Neural-network predictions for possibly hypothetical materials (not calculations).

AlF6LiRb2 (Fm-3m, cubic) was studied in ML-r2SCAN shifted to the HSE06 gap, where its Abbe number Vd equals 118.

Within ML-r2SCAN shifted to the HSE06 gap, CaF6Rb4 (R-3c, rhombohedral) is found to have an Abbe number Vd of 95.

Within ML-r2SCAN+rVV10 shifted to the HSE06 gap, C16H15BrO2S2 (P-1, triclinic) is found to have an Abbe number Vd of 17.0.

C7H3O2N2Cl (P-1, triclinic) was studied in ML-r2SCAN+rVV10 shifted to the HSE06 gap, where its Abbe number Vd equals 13.2.

BrClCsH (Pm, monoclinic) was studied in ML-r2SCAN+rVV10 shifted to the HSE06 gap, where its Abbe number Vd equals 39.5.

(C10H6)(C8H4O2) (P-1, triclinic) was studied in ML-r2SCAN+rVV10 shifted to the HSE06 gap, where its Abbe number Vd equals 8.9.

Within ML-r2SCAN+rVV10 shifted to the HSE06 gap, Rb14Se23Si4Sn4 (P1, triclinic) is found to have an Abbe number Vd of 10.9.

YPuS5 (C2/c) was studied in ML-r2SCAN shifted to the HSE06 gap, where its Abbe number Vd equals 7.2.

Within ML-r2SCAN+U shifted to the HSE06 gap, Ra2NiTe3O12 (P-3m1) is found to have an Abbe number Vd of 33.4.

C14H15ZrO2S (P21) was studied in ML-r2SCAN+rVV10 shifted to the HSE06 gap, where its Abbe number Vd equals 15.5.

Within ML-r2SCAN+U shifted to the HSE06 gap, O7Sr2V2 (C2/m, monoclinic) is found to have an Abbe number Vd of 26.0.

Within ML-r2SCAN shifted to the HSE06 gap, Cs2Mo2O13U2 (P-1, triclinic) is found to have an Abbe number Vd of 26.4.

Within ML-r2SCAN+rVV10 shifted to the HSE06 gap, C2H8ClN5O (P-1, triclinic) is found to have an Abbe number Vd of 41.8.

Within ML-r2SCAN+rVV10 shifted to the HSE06 gap, BaCa2Se3 (P-3m1, trigonal) is found to have an Abbe number Vd of 12.9.

Rb2LiLaBr6 (Fm-3m) was studied in ML-r2SCAN+rVV10 shifted to the HSE06 gap, where its Abbe number Vd equals 33.2.

C2H8SrN10 (C2/m, monoclinic) was studied in ML-r2SCAN+rVV10 shifted to the HSE06 gap, where its Abbe number Vd equals 35.2.

Within ML-r2SCAN+rVV10 shifted to the HSE06 gap, Cs3Se8Y3Zr (R-3m, rhombohedral) is found to have an Abbe number Vd of 8.2.

Within ML-r2SCAN shifted to the HSE06 gap, Tl2F3 (Imma) is found to have an Abbe number Vd of 15.3.

C2H8N2O3 (Pna21) was studied in ML-r2SCAN+rVV10 shifted to the HSE06 gap, where its Abbe number Vd equals 51.7.

Within ML-r2SCAN+rVV10 shifted to the HSE06 gap, Bi2O2(SO4) (P4/mnc) is found to have an Abbe number Vd of 26.3.

GaLa3MnS7 (P6_3, hexagonal) was studied in ML-r2SCAN shifted to the HSE06 gap, where its Abbe number Vd equals 13.7.

Er4FrK3S8 (Cm, monoclinic) was studied in ML-r2SCAN+rVV10 shifted to the HSE06 gap, where its Abbe number Vd equals 16.6.

Br6LiNa2Sc (C2/c, monoclinic) was studied in ML-r2SCAN+rVV10 shifted to the HSE06 gap, where its Abbe number Vd equals 24.5.

MgSSnTe2 (C2, monoclinic) was studied in ML-r2SCAN shifted to the HSE06 gap, where its Abbe number Vd equals 6.6.